Task: estimate the ML-r2SCAN+rVV10 with HSE06 band edges result for an yttrium oxide (110)/copper gallium sulfide (110) junction.
Answer: barrier height for electrons going from the substrate to the film 0.99 eV